Within ML-r2SCAN+rVV10, a-Al–Na–O–N (30 at.% Al, 20.9 at.% Na, 36.3 at.% O and 12.8 at.% N) (remark: a learned potential made the glass) is found to have a formation energy relative to the pure elements of -2.4 eV atom⁻¹.
a-Zr₁₆.₉Ta₉.₂Mg₄.₇Y₃.₁O₆₆.₁ was studied in ML-r2SCAN+rVV10 (remark: a learned potential made the glass), where its formation energy relative to the pure elements equals -3.4 eV atom⁻¹.
a-Si–Sr–O–N (30.7 at.% Si, 12.5 at.% Sr, 22.7 at.% O and 34.1 at.% N) was studied in ML-r2SCAN+rVV10 (remark: a learned potential made the glass), where its formation energy relative to the pure elements equals -1.9 eV atom⁻¹.
amorphous Te62Y38 oxide was studied in ML-r2SCAN+rVV10 (remark: a learned potential made the glass), where its formation energy relative to the pure elements equals -2.1 eV atom⁻¹.
amorphous Sn45In22Si16Ga17 oxide was studied in ML-r2SCAN+rVV10 (remark: a learned potential made the glass), where its formation energy relative to the pure elements equals -2.0 eV atom⁻¹.
amorphous Si78Hf14B8 oxynitride with 5% N was studied in ML-r2SCAN+rVV10 (remark: a learned potential made the glass), where its formation energy relative to the pure elements equals -2.9 eV atom⁻¹.
amorphous Si26In12Te36Se26 was studied in ML-r2SCAN+rVV10 (remark: a learned potential made the glass), where its formation energy relative to the pure elements equals -0.2 eV atom⁻¹.
a-BC (atomic ratio B:C = 43:57, mass density 2.356 g cm⁻³) was studied in ML-r2SCAN+rVV10 (remark: a learned potential made the glass), where its formation energy relative to the pure elements equals 0.4 eV atom⁻¹.
Within ML-r2SCAN+rVV10, a-Bi₁₉.₈La₁₈.₃Ge₁.₆O₆₀.₃ (remark: a learned potential made the glass) is found to have a formation energy relative to the pure elements of -2.4 eV atom⁻¹.
a-LaSiPH (atomic ratio La:Si:P:H = 30:14:35:21, mass density 2.801 g cm⁻³) was studied in ML-r2SCAN+rVV10 (remark: a learned potential made the glass), where its formation energy relative to the pure elements equals -0.7 eV atom⁻¹.
Within ML-r2SCAN+rVV10, amorphous As17Sb28Ge9Te46 (remark: a learned potential made the glass) is found to have a formation energy relative to the pure elements of 0.1 eV atom⁻¹.
amorphous Hf45Mg30Lu25 oxide was studied in ML-r2SCAN+rVV10 (remark: a learned potential made the glass), where its formation energy relative to the pure elements equals -3.6 eV atom⁻¹.
Within ML-r2SCAN+rVV10, a-Al–O–N (47.5 at.% Al, 15.2 at.% O and 37.3 at.% N) (remark: a learned potential made the glass) is found to have a formation energy relative to the pure elements of -1.8 eV atom⁻¹.
Within ML-r2SCAN+rVV10, amorphous B51Si40Zr9 oxide (remark: a learned potential made the glass) is found to have a formation energy relative to the pure elements of -2.8 eV atom⁻¹.
a-Zn₂₉.₁Sn₈.₈Ga₆.₂O₅₅.₉ was studied in ML-r2SCAN+rVV10 (remark: a learned potential made the glass), where its formation energy relative to the pure elements equals -1.7 eV atom⁻¹.
amorphous Lu47Ta24Zr15Co14 oxide was studied in ML-r2SCAN+rVV10 (remark: a learned potential made the glass), where its formation energy relative to the pure elements equals -3.4 eV atom⁻¹.
Within ML-r2SCAN+rVV10, a-Nb₂₀.₉Hf₉O₇₀.₁ (remark: a learned potential made the glass) is found to have a formation energy relative to the pure elements of -3.1 eV atom⁻¹.
Within ML-r2SCAN+rVV10, a-Ga₂TeS₂ (remark: a learned potential made the glass) is found to have a formation energy relative to the pure elements of -0.5 eV atom⁻¹.
a-SiCN:H (52 at.% Si, 15 at.% C, 9 at.% N and 24 at.% H, mass density 2.032 g cm⁻³) was studied in ML-r2SCAN+rVV10 (remark: a learned potential made the glass), where its formation energy relative to the pure elements equals 0.0 eV atom⁻¹.
Within ML-r2SCAN+rVV10, a-Al₁₉.₉Ta₁₄.₄O₆₅.₈ (remark: a learned potential made the glass) is found to have a formation energy relative to the pure elements of -3.1 eV atom⁻¹.
amorphous ZrScTa alloy (atomic ratio Zr:Sc:Ta = 57:25:18) was studied in ML-r2SCAN (remark: a learned potential made the glass), where its formation energy relative to the pure elements equals 0.2 eV atom⁻¹.
Within ML-r2SCAN+rVV10, amorphous Sb55Te35S10 (remark: a learned potential made the glass) is found to have a formation energy relative to the pure elements of 0.0 eV atom⁻¹.
Within ML-r2SCAN+rVV10, a-Hf–Sc–Si–Al–O–N (19 at.% Hf, 8.8 at.% Sc, 6.2 at.% Si, 2.6 at.% Al, 55.2 at.% O and 8.2 at.% N) (remark: a learned potential made the glass) is found to have a formation energy relative to the pure elements of -3.3 eV atom⁻¹.
Within ML-r2SCAN+rVV10, a-Zr₂₀.₉Sr₁₈.₆O₆₀.₅ (remark: a learned potential made the glass) is found to have a formation energy relative to the pure elements of -3.5 eV atom⁻¹.
Within ML-r2SCAN+rVV10, amorphous Ta66As23Si11 oxide (remark: a learned potential made the glass) is found to have a formation energy relative to the pure elements of -2.7 eV atom⁻¹.
Within ML-r2SCAN+rVV10, a-Zr₁₆Hf₁₁.₇Ti₅.₇O₆₆.₇ (remark: a learned potential made the glass) is found to have a formation energy relative to the pure elements of -3.6 eV atom⁻¹.
Within ML-r2SCAN+rVV10, a-Hf₁₇.₂In₁₂.₃Zn₈.₈O₆₁.₇ (remark: a learned potential made the glass) is found to have a formation energy relative to the pure elements of -2.7 eV atom⁻¹.
a-LaSbTe (atomic ratio La:Sb:Te = 40:26:34) was studied in ML-r2SCAN+rVV10 (remark: a learned potential made the glass), where its formation energy relative to the pure elements equals -1.1 eV atom⁻¹.
Within ML-r2SCAN+rVV10, a-GeSbTe (atomic ratio Ge:Sb:Te = 22:14:64) (remark: a learned potential made the glass) is found to have a formation energy relative to the pure elements of 0.0 eV atom⁻¹.
Within ML-r2SCAN+rVV10, amorphous Mg17Si47Te36 (remark: a learned potential made the glass) is found to have a formation energy relative to the pure elements of -0.2 eV atom⁻¹.
a-Al₃₀.₅Mg₁₁.₉O₅₇.₆ was studied in ML-r2SCAN+rVV10 (remark: a learned potential made the glass), where its formation energy relative to the pure elements equals -3.2 eV atom⁻¹.
Within ML-r2SCAN+rVV10, a-GeTeS (atomic ratio Ge:Te:S = 9:13:78) (remark: a learned potential made the glass) is found to have a formation energy relative to the pure elements of 0.0 eV atom⁻¹.